Estimates for ideal, clean interfaces

Crystal & Functional & Remark & Result \\
\hline
trigonal CaZn$_{2}$As$_{2}$(0001)/cubic AlAs(111)A stack & estimated r2SCAN+rVV10 & - & separation work 1.26 J/m2 \\
B2 LiTl(110)/L12 ScRh$_{3}$(111) stack & estimated r2SCAN+rVV10 & - & separation work 2.5 J/m2 \\
Re(0001)/CaTiO$_{3}$(001) (orthorhombic perovskite type) stack & estimated r2SCAN+rVV10 & this method failed a lab check: a work of adhesion's change between two substrates & ideal work of separation (W$_{sep}$) 1.56 J/m2 \\
cubic LaSn$_{3}$(100)/hexagonal Pt$_{2}$Ge(10$\bar{1}$1) stack & estimated r2SCAN+rVV10 & - & separation work 2.7 J/m2 \\